| compound | symmetry | functional | result |
|---|---|---|---|
| RbKNa$_{2}$I$_{4}$ | P2/m, #10 | ML-r²SCAN with spin–orbit coupling | spin splitting of the conduction band 0.0 meV |
| Zn$_{2}$FeF$_{8}$ | P-1, #2 | ML-r²SCAN+rVV10 | energy distance to the next-lowest conduction band with the same spin orientation 1.43 eV |